| Formula | Space group | Functional | Average volume per atom [Å³ per atom] |
|---|---|---|---|
| Zn4PtPd3Sr2 | P-4m2, tetragonal | ML-DFT (r2SCAN) | 19.4 |